Q: What does ML-r²SCAN+U and HSE06 give for BaCo2Br6 (space group P-31m, No. 162)?
A: The total infrared intensity is 947 km/mol.

Task: estimate the ML-r²SCAN+rVV10 and r²SCAN result for AsH (space group P-3m1, No. 164).
Answer: total infrared intensity 185 km/mol

Q: What does ML-r²SCAN give for CaGa4O7 (space group Amm2, No. 38)?
A: The total infrared intensity is 6460 km/mol.

Task: estimate the ML-PBEsol+U result for Ti2OF5 (space group I4/mmm).
Answer: total infrared intensity 6846 km/mol

Q: What does ML-r²SCAN+rVV10 and HSE06 give for Ba2MnO3 (space group Cm, No. 8)?
A: The total infrared intensity is 3645 km/mol.

Task: estimate the ML-r²SCAN result for RbBe2(BO3)F2 (RBBF) (space group R32, No. 155).
Answer: total infrared intensity 5392 km/mol

Task: estimate the ML-r²SCAN result for Y6TeO12 (space group R-3).
Answer: total infrared intensity 15318 km/mol

Q: What does ML-r²SCAN+U and HSE06 give for Li2MnF6 (space group P-3)?
A: The total infrared intensity is 2913 km/mol.